Estimates, from a fitted model

The reference value for the ML-estimated phonon thermal conductivity of Ta0.81Co0.98Ru0.02Sb is 2.36 W/mK.

Actually the ML-estimated lattice thermal conductivity of Lu₀.₈₉Fe₄Ga₀.₃Bi₁₁.₇₂ is 1.83 W/(m K).